Estimates, from a fitted model

Columns: ML-estimated thermal conductivity [W m⁻¹ K⁻¹]; ML-estimated formation enthalpy [eV atom⁻¹]; ML-estimated coefficient of linear thermal expansion [ppm/°C]
Mg0.05Mn0.95PSe3 | 6.2, -0.51, 13
Co1 F6 Pd1 (R-3) | 3.0, -1.75, 18
As2 Cr1 | 6.4, -0.22, 12
Fe2 Ge1 H2 O6 | 5.0, -1.58, 9
ordered Cs0.5Rb0.5I | 0.9, -1.77, 46